junction between GaAs and Cd₀.₆₂₅Mg₀.₃₇₅S₀.₆₈₇₅Se₀.₃₁₂₅, (001) orientation, at the in-plane lattice constant of Zn₀.₂₅Cd₀.₇₅Se | ML-HSE06 with spin–orbit coupling (remark: this method failed a lab check) | valence band offset of GaAs with respect to Cd₀.₆₂₅Mg₀.₃₇₅S₀.₆₈₇₅Se₀.₃₁₂₅ 1.56 eV
junction between ZnSSe (Se fraction 0.4375) and Zn₀.₆₈₇₅Cd₀.₃₁₂₅S₀.₃₇₅Se₀.₆₂₅, (001) orientation, at the in-plane lattice constant of ZnS₀.₅Se₀.₅ | ML-HSE06 with spin–orbit coupling (remark: this method failed a lab check) | valence band offset of ZnS₀.₅₆₂₅Se₀.₄₃₇₅ with respect to Zn₀.₆₈₇₅Cd₀.₃₁₂₅S₀.₃₇₅Se₀.₆₂₅ -0.23 eV
junction between In₀.₅₆₂₅Al₀.₀₆₂₅Ga₀.₃₇₅As and In₀.₁₂₅Ga₀.₈₇₅As₀.₆₂₅Sb₀.₃₇₅, (110) orientation, at the in-plane lattice constant of InP | ML-HSE06 with spin–orbit coupling (remark: this method failed a lab check) | valence band offset of In₀.₅₆₂₅Al₀.₀₆₂₅Ga₀.₃₇₅As with respect to In₀.₁₂₅Ga₀.₈₇₅As₀.₆₂₅Sb₀.₃₇₅ -0.36 eV
junction between InAlAs (In fraction 0.75) and In₀.₃₇₅Al₀.₆₂₅As₀.₈₇₅Sb₀.₁₂₅, (001) orientation, at the in-plane lattice constant of In₀.₆₂₅Al₀.₃₇₅As | ML-HSE06 with spin–orbit coupling (remark: this method failed a lab check) | valence band offset of In₀.₇₅Al₀.₂₅As with respect to In₀.₃₇₅Al₀.₆₂₅As₀.₈₇₅Sb₀.₁₂₅ 0.02 eV
junction between GaAsP (P fraction 0.6875) and InAlP (In fraction 0.0625), (001) orientation, at the in-plane lattice constant of GaAs | ML-HSE06 with spin–orbit coupling (remark: this method failed a lab check) | valence band offset of GaAs₀.₃₁₂₅P₀.₆₈₇₅ with respect to In₀.₀₆₂₅Al₀.₉₃₇₅P 0.69 eV
junction between InGaP (In fraction 0.5) and MgS₀.₅Se₀.₃₇₅Te₀.₁₂₅, (110) orientation, at the in-plane lattice constant of InP₀.₉₃₇₅Sb₀.₀₆₂₅ | ML-HSE06 with spin–orbit coupling (remark: this method failed a lab check) | valence band offset of In₀.₅Ga₀.₅P with respect to MgS₀.₅Se₀.₃₇₅Te₀.₁₂₅ 1.11 eV
junction between SiGe (Ge fraction 0.25) and SiGe (Ge fraction 0.5625), (001) orientation, at the in-plane lattice constant of Ge | ML-HSE06 with spin–orbit coupling (remark: this method failed a lab check) | valence band offset of Si₀.₇₅Ge₀.₂₅ with respect to Si₀.₄₃₇₅Ge₀.₅₆₂₅ -0.15 eV
junction between InAlAs (In fraction 0.5625) and AlAsSb (Sb fraction 0.875), (001) orientation, at the in-plane lattice constant of InAs₀.₃₁₂₅P₀.₆₈₇₅ | ML-HSE06 with spin–orbit coupling (remark: this method failed a lab check) | valence band offset of In₀.₅₆₂₅Al₀.₄₃₇₅As with respect to AlAs₀.₁₂₅Sb₀.₈₇₅ -0.53 eV